formula  space group  system  theory  remark  (0/+) charge transition level above the VBM [eV]
Sc₃GaO₆ (scandium gallium oxide)  R3̄  Zr on the Sc site (Zr_Sc)  ML-r²SCAN with HSE06 band edges  further charges may be stable  5.48
GeWO₅  P1̄  O interstitial (Oᵢ)  ML-DD-RSH-CAM  further charges may be stable  2.60
Rb3PdH5  P4/mbm  interstitial Li  ML-hybrid DFT (HSE06)  further charges may be stable  3.30
Sr₂Si₅N₈  Pmn2₁  N vacancy (V_N)  ML-DD-RSH-CAM  further charges may be stable  3.67
GaZnON  Pca2₁  Ga vacancy (V_Ga)  ML-hybrid DFT (HSE06)  further charges may be stable  1.67
Sr₃SiO₅  P6₃mc  Sr interstitial (Srᵢ)  ML-r²SCAN with HSE06 band edges  further charges may be stable  4.11
Sr2V2O7  C2/m  N on O's site  ML-hybrid DFT (HSE06)  further charges may be stable  1.65
C14H9Cl2N3O3S  P-1  N on S's site  ML-hybrid DFT (HSE06)  further charges may be stable  0.15
La₃CoO₆ (lanthanum cobalt oxide)  Cmc2₁  La vacancy (V_La)  ML-r²SCAN with HSE06 band edges  further charges may be stable  0.99
Ga₄SiO₈  C2/m  O interstitial (Oᵢ)  ML-r²SCAN with HSE06 band edges  further charges may be stable  1.51
Mg₃B₁₄C₆N₈  P3̄  B-on-C antisite (B_C)  ML-r²SCAN with HSE06 band edges  further charges may be stable  0.01
Si₃N₄  R3  H interstitial defect (Hᵢ)  ML-hybrid DFT (HSE06)  further charges may be stable  3.57
AgPaVS₄ (silver protactinium vanadium sulfide)  Imma  Br on the S site (Br_S)  ML-r²SCAN+rVV10 with HSE06 band edges  further charges may be stable  1.32
ordered Mg₀.₅Zn₀.₅O  Pmc2₁  Al on the Zn site (Al_Zn)  ML-r²SCAN with HSE06 band edges  further charges may be stable  3.79
NaErS₂ (sodium erbium sulfide)  R3̄m  Mn on the Er site (Mn_Er)  ML-DD-RSH-CAM  further charges may be stable; 4f levels left out  0.49
CH₁₀GaFN₂S₆P₂  Cmcm  S-on-F antisite (S_F)  ML-hybrid DFT (HSE06)  further charges may be stable  1.14